Learned estimates of DFT results.

| crystal | space group | functional | result |
|---|---|---|---|
| Co13Pt16 | I-43m, #217 | ML-r²SCAN, quasi-harmonic to first order | direction-averaged linear expansion coefficient α_L(300 K) computed with the r2SCAN functional 10.7 ppm/°C |
| ScSi3 | Pmma, #51 | ML-r²SCAN, quasi-harmonic to first order | direction-averaged linear expansion coefficient α_L(300 K) computed with the r2SCAN functional 11.5 ppm/°C |
| Zr3Nb4Pd8Pt3 | P-62m | ML-r²SCAN, quasi-harmonic to first order | direction-averaged linear expansion coefficient α_L(300 K) computed with the r2SCAN functional 9.0 ppm/°C |
| Ti8MnGe5 | Cm, #8 | ML-r²SCAN, quasi-harmonic to first order | direction-averaged linear expansion coefficient α_L(300 K) computed with the r2SCAN functional 9.8 ppm/°C |
| Ti2Al4As2SO3 | R-3m, #166 | ML-r²SCAN, quasi-harmonic to first order | direction-averaged linear expansion coefficient α_L(300 K) computed with the r2SCAN functional 8.2 ppm/°C |
| Ca2Zn3In4Si2 | P-3m1, #164 | ML-r²SCAN, quasi-harmonic to first order | direction-averaged linear expansion coefficient α_L(300 K) computed with the r2SCAN functional 16.8 ppm/°C |
| Ba2TaNbO5N | P4/nmm, #129 | ML-r2SCAN | mean linear CTE at room temperature 7.6 ppm/°C |
| BiCuTiO4 | Pc, #7 | ML-r²SCAN, quasi-harmonic to first order | direction-averaged linear expansion coefficient α_L(300 K) computed with the r2SCAN functional 7.7 ppm/°C |
| MgGaBi | F-43m, #216 | ML-r²SCAN, quasi-harmonic to first order | direction-averaged linear expansion coefficient α_L(300 K) computed with the r2SCAN functional 19.5 ppm/°C |
| BaCu3As2 | C2/m, #12 | ML-r²SCAN, quasi-harmonic to first order | direction-averaged linear expansion coefficient α_L(300 K) computed with the r2SCAN functional 18.3 ppm/°C |
| Ti2Te2S | P21/m, #11 | ML-r²SCAN+rVV10, quasi-harmonic to first order | direction-averaged linear expansion coefficient α_L(300 K) computed with the r2SCAN functional 14.6 ppm/°C |
| Hf2TiSi2 | P63/mmc, #194 | ML-r²SCAN, quasi-harmonic to first order | direction-averaged linear expansion coefficient α_L(300 K) computed with the r2SCAN functional 7.1 ppm/°C |
| ScTe | P63/mmc | ML-r2SCAN | mean linear CTE at room temperature 13.4 ppm/°C |
| CuHg2GaS4 | I-4, #82 | ML-r²SCAN, quasi-harmonic to first order | direction-averaged linear expansion coefficient α_L(300 K) computed with the r2SCAN functional 8.3 ppm/°C |
| BaZn2Sb2 | Pnma, #62 | ML-r2SCAN | mean linear CTE at room temperature 16.8 ppm/°C |
| CuMn2O6 | P-31m, #162 | ML-r²SCAN+rVV10, quasi-harmonic to first order | direction-averaged linear expansion coefficient α_L(300 K) computed with the r2SCAN functional 8.6 ppm/°C |
| Pr2VNpO8 | C2, #5 | ML-r²SCAN, quasi-harmonic to first order | direction-averaged linear expansion coefficient α_L(300 K) computed with the r2SCAN functional 9.9 ppm/°C |
| Sr2ScInS5 | Cmc21, #36 | ML-r²SCAN+rVV10, quasi-harmonic to first order | direction-averaged linear expansion coefficient α_L(300 K) computed with the r2SCAN functional 13.0 ppm/°C |
| Ga4V2O9 | P-3c1, #165 | ML-r²SCAN+U | mean linear CTE at room temperature 7.4 ppm/°C |
| SrIr2O5 | Pbcm, #57 | ML-r²SCAN, quasi-harmonic to first order | direction-averaged linear expansion coefficient α_L(300 K) computed with the r2SCAN functional 7.1 ppm/°C |
| Zr10In3Ge3 | P-62m, #189 | ML-r²SCAN+rVV10, quasi-harmonic to first order | direction-averaged linear expansion coefficient α_L(300 K) computed with the r2SCAN functional 7.9 ppm/°C |
| CaSr4O8 | R-3m, #166 | ML-r²SCAN+U | mean linear CTE at room temperature 15.2 ppm/°C |
| Ca2SnO4 (calcium orthostannate) | Pbam, #55 | ML-r²SCAN+rVV10, quasi-harmonic to first order | direction-averaged linear expansion coefficient α_L(300 K) computed with the r2SCAN functional 9.4 ppm/°C |
| Y4Mg10Bi6C3 | Pnma, #62 | ML-r2SCAN | mean linear CTE at room temperature 13.8 ppm/°C |
| WMo3Se8 | P-4m2 | ML-r²SCAN+rVV10 | mean linear CTE at room temperature 7.8 ppm/°C |
| Mg3Cu6Si3Te10Se2 | Cc, #9 | ML-r2SCAN | mean linear CTE at room temperature 9.2 ppm/°C |
| Cu2AlGaSe4 | I-4 | ML-r2SCAN | mean linear CTE at room temperature 9.2 ppm/°C |
| PdCu | P63/mmc, #194 | ML-r²SCAN, quasi-harmonic to first order | direction-averaged linear expansion coefficient α_L(300 K) computed with the r2SCAN functional 13.6 ppm/°C |
| Ba2GeP2 | P21/c, #14 | ML-r2SCAN | mean linear CTE at room temperature 13.3 ppm/°C |
| C15H22O2 | C2, #5 | ML-r2SCAN | mean linear CTE at room temperature 25.5 ppm/°C |
| Fe3CoPd3Au | P-3m1 | ML-r2SCAN | mean linear CTE at room temperature 13.6 ppm/°C |
| CsRb2Mg12Sb3As6 | P4/mmm, #123 | ML-r2SCAN | mean linear CTE at room temperature 16.8 ppm/°C |